These calculated values have been blurred a little, so none is exact

## monoclinic HfO2, La substituting for Hf next to Sn substituting for Hf
approximate HSE06 results
remark: the host may rearrange around La_Hf–Sn_Hf(+1)
transition level above valence band (+2/+1): 0.01 eV